Fd-3m Si(100) with a Fm-3m BaF2(111) overlayer / ML-r2SCAN+rVV10 / shortest interatomic distance across the interface 1.73 Å
MgRbTe in #61 / ML-r2SCAN shifted to the HSE06 gap / optical absorption edge at 10 μm⁻¹ (direct transitions only) 2.22 eV
NiAu3 in I4/mmm / ML-r2SCAN / current spin polarisation P 34 %
Sc6ZnSi2Bi4Pt in Amm2 / ML-r2SCAN+rVV10 (remark: probably metallic, and in good metals electrons carry most of the heat) / glass limit of κ_lat 0.610 W/m-K